- Ba3Ca5Fe10O23 [Pnma, No. 62]: ML-DFT (r2SCAN) shear modulus 61 GPa
- Tl2YNpO8 [Cmmm]: ML-DFT (r2SCAN) ε_s 18.7
- Hf3Se2 [I4/mmm, No. 139]: ML-r²SCAN+rVV10 E_f -1.09 eV atom⁻¹
- Yb(NO3)3 [P2_1/c, No. 14], Vac_O⁰, O-rich conditions: ML-DFT (r2SCAN) formation energy E_f 0.52 eV
- Cr3Mo on amorphous SiO2: ML-DFT (r2SCAN) (remark: a learned potential made the glass; this method failed a lab check) eWF 3.99 eV
- Ca2AuP [P2_1/m, No. 11]: ML-DFT (r2SCAN) hole mass 0.59 m_e
- LaP(100) with a Hf3Te2(001) overlayer: ML-r²SCAN+rVV10 with HSE06 band edges (remark: this method failed a lab check) Schottky barrier to the conduction band -0.10 eV
- Cu2ZnSiS4 [Pmn2_1, No. 31], Si_S: ML-hybrid DFT (HSE06) (remark: further charges may be stable) (1+/0) defect level above the top of the valence band 0.36 eV